Estimates, from a fitted model

# ML-estimated volume per atom [Å³]
KNb2InS7 24.3
NaBa2Br5 33.0
VInH6C2O5F 9.82
NbW2 16.82
Sr2Br2O 26.8
SrGe2Os 21.1
Nd3Ta10Si6W10 17.55
chromium disulfide 16.58
MgNa2AsS4F 21.3
LiAlSn 21.7
triclinic LiFeAs0.2P0.8HO5 (P-1) 9.81
RbFeI4 (Pnma) 40.9
Cs0.8Rb0.2AlP2O7 14.26
Na3PS3 22.1
cubic SmRh1.85Ir0.15 (Fd-3m) 17.72
GaH6AgAsO5F 10.33
K4BaY4Ge2O13 16.17
Fe2Pb3WO7.2S1.8 15.93
orthorhombic F2Fe2O7Ti2Zn (Pnma) 11.40
lanthanum gallium garnet 13.28
Rb3Mo2CAgO13 16.92
Mg3PdO2(BO3)2 9.71
I8H8Cu2F6N4Nb 19.67
Na2PdAlF7 12.64
K4YC4O7 16.18
SrPbCo2O6 11.98
ScCo3C 11.26
HoB4Be0.1Mo0.9 10.36
KCu2Ru2C4Br2O24 16.95
KGe3HO7 12.44
K3Mn12O12I 15.04
orthorhombic KSrFeF6 (Pna21) 15.55